Estimated by a model fitted to DFT

When a vacancy on the Zr sublattice and Ag substituting for Hf on neighbouring sites in Hf0.5Zr0.5O2 in hafnia's polar orthorhombic form, with Hf and Zr in alternate (001) planes is calculated with estimated HSE06, the energy gain upon Ag_Hf(-2) + v_Zr(0) → Ag_Hf–v_Zr(-2) is 1.14 eV.
We ran ML-predicted HSE06 on one F atom in place of a host O atom and Cd substituting for Hf side by side in polar orthorhombic HfO2 and found that its complex binding energy, Cd_Hf(-2) + F_O(-1) → Cd_Hf–F_O(-3) is 0.65 eV.
When a single Co interstitial next to Si occupying one Se site in 2H-WSe2 in P63/mmc is calculated with estimated HSE06, the defect-pair binding energy for Si_Se(-1) + Co_i(+1) → Si_Se–Co_i(0) is 0.82 eV.
When a pair made of a copper substitutional on gallium and the vanadium interstitial in GaAs is calculated with ML-estimated hybrid DFT (HSE06), the binding energy (positive if they attract) (Fermi level at the valence band's top) is 1.08 eV.
When a barium atom occupying a silicon site paired with a vacancy on the oxygen site in quartz (SiO2) in P3221 is calculated with ML-predicted HSE06, the complex binding energy for total charge 0 is 6.13 eV.
When the Ar interstitial with charge 0 in YOF (rhombohedral) is calculated with ML-predicted r2SCAN, the energy barrier for diffusion (excluding formation) is 1.34 eV.
When a nearest-neighbor pair of a lithium interstitial and substitutional oxygen on the carbon sublattice in diamond is calculated with ML-estimated HSE06 (remark: shallow levels aren't counted), the thermodynamic charge transition level (+1/0) from the valence band is 2.13 eV.
When Sb migration by the interstitial mechanism in MgO in Fm-3m (rock-salt, charge +1) is calculated with ML-estimated r2SCAN, the migration barrier is 0.83 eV.
When a complex of the Sb-on-Ga substitution and Na on the Ga sublattice at nearest-neighbour separation in wurtzite GaN is calculated with surrogate HSE06 (remark: shallow levels aren't counted), the +1/0 charge-state transition energy above the VBM is 0.47 eV.
When the nearest-neighbour configuration of the Ga-on-Si substitution and Ag on the Si sublattice in β-Si3N4 in P63/m is calculated with surrogate HSE06 (remark: shallow levels aren't counted), the E_C − ε(-2/-3) is 3.12 eV.
When beryllium on the silicon site paired with interstitial chromium in diamond cubic Si in Fd-3m is calculated with surrogate HSE06, the binding energy (positive if they attract) (Fermi level at the conduction band's bottom) is 1.12 eV.
We ran ML-estimated r2SCAN on Al_Si with a neighbouring V_Si in TiSi2 (C54) and found that its energy barrier for diffusion (excluding formation) is 1.24 eV.
When P in place of one Si atom beside Cd substituting for Si in 4H-SiC is calculated with ML-HSE06, the binding energy (positive if they attract) (Fermi level at the conduction band's bottom) is 1 eV.
We ran ML-predicted HSE06 on one Ca atom in place of a host Sn atom directly beside the In-on-Sn substitution in rutile SnO2 and found that its binding energy (attraction positive) for Ca_Sn(0) + In_Sn(0) → Ca_Sn–In_Sn(0) is 0.95 eV.
When Cl at an interstitial site and interstitial Na on neighbouring sites in 3C-GaP is calculated with estimated HSE06, the complex binding energy for total charge 0 is 0.65 eV.
We ran ML-predicted r2SCAN on Lu_Au with a neighbouring V_Au in fcc Au and found that its activation energy for migration is 1.27 eV.
When the nearest-neighbour configuration of Hf substituting for Sc and In at a site normally held by Sc in cubic Sc2O3 in Ia-3 is calculated with ML-predicted HSE06, the binding energy of the pair in charge state +1 is 0.05 eV.
When the nearest-neighbour pair of Te at a site normally held by O and Nb on the Al sublattice in alpha-Al2O3 in R-3c is calculated with estimated HSE06 (remark: shallow levels aren't counted), the +1/0 level relative to the VBM is 4.99 eV.
When a complex of Ti on the Ga site and the Ga vacancy in InGaZnO4 in P2/m (an ordered alloy) is calculated with ML-predicted HSE06 (remark: shallow levels aren't counted), the energy of the +1/-1 transition below the conduction band bottom is 1.7 eV.
We ran ML-predicted r2SCAN on Hf on Ca moving with a neighbouring V_Ca with charge -2 in CaF2 (fluorite-type) and found that its migration barrier is 2.52 eV.
We ran ML-HSE06 on the Cd-on-Si substitution and Ba substituting for Si on neighbouring sites in zircon-type ZrSiO4 (remark: shallow levels aren't counted) and found that its ε(0/-1) referenced to the valence band edge is 1.67 eV.
When palladium at a germanium site beside phosphorus on the germanium site in germanium is calculated with ML-estimated HSE06, the pair binding energy at total charge 0 is 0.61 eV.
We ran ML-HSE06 on Ni migration by the vacancy mechanism in TiO2 in P42/mnm (rutile, on Ti's site, paired with a vacancy of Ti, charge +2) and found that its energy barrier for diffusion (excluding formation) is 1.92 eV.
We ran ML-predicted HSE06 on Lu on Ga's site next to Zn on Ga's site in β-Ga2O3 (remark: shallow levels aren't counted) and found that its 0/-1 level, VBM-referenced is 1 eV.